crystal  space group  functional  result
Mg2 Se5 Zn3  #119  ML-r2SCAN+rVV10  formation energy per atom -1.07 eV per atom
(041) C5 Mo1 surface  #65  ML-r2SCAN+rVV10  E_surf 1.97 J m⁻²
Ca2 S3 Se1 Sn2  #11  ML-r2SCAN+rVV10  incompressibility 48.0 GPa
Be5O2N2  P63/mmc  ML-HSE06  estimated energy band gap 5.84 eV